Machine-learning estimates, not calculations

formula, theory, remark, interface separation energy [J m⁻²]
MnIr(112) on top of AgAlS2(110), ML-estimated r²SCAN+rVV10, this method failed a lab check: work of separation, 2
IrO2(101) on top of WN(10-12), ML-estimated r²SCAN+rVV10, -, 4.9